Estimates, from a fitted model

Columns: ML-estimated fundamental gap [electron volts]; ML-estimated Debye temperature [K]; ML-estimated formation energy [eV/atom]; ML-estimated thermal conductivity [W/(m K)]
Ce₀.₈₇Sm₀.₁₃O₁.₉ 3.2 445 -3.8 7.1
PrHC5N8 4.2 367 -0.16 3.60
Gd4Ge3Se6O6 2.3 248 -2.2 1.61
Rb2ZnHf3S8 2.3 229 -1.7 1.14
Rb₃Sb₁.₂Bi₀.₈Cl₉ 2.7 162 -1.5 0.363
Li0.01Na0.99SbO3 3.9 418 -1.8 5.7
SbNO 2.6 232 -0.48 5.9
Na2MgS2 3.9 366 -1.5 3.19